Machine-learning estimates, not calculations

According to ML-predicted HSE06, a Cl_i interstitial beside Li substituting for Ga in β-Ga2O3 (remark: shallow levels aren't counted) has a ε(0/-1) referenced to the valence band edge of 1.48 eV.
At the ML-predicted HSE06 level, the nearest-neighbour pair of a single C atom replacing Ge and a single F interstitial in zinc-blende SiGe (F-43m) (an ordered alloy) (remark: shallow levels aren't counted) shows a ε(+1/-1) above the valence band maximum of 0.53 eV.
According to ML-predicted HSE06, Al on Ce's site next to K on Ce's site in fluorite CeO2 (remark: shallow levels aren't counted) has a E(-2/-4) − E_VBM of 1.67 eV.
According to ML-HSE06, the nearest-neighbour configuration of Hf on the In sublattice and substitutional F on the P site in zinc-blende InP (remark: shallow levels aren't counted) has a ε(+1/0) − E_V of 1.29 eV.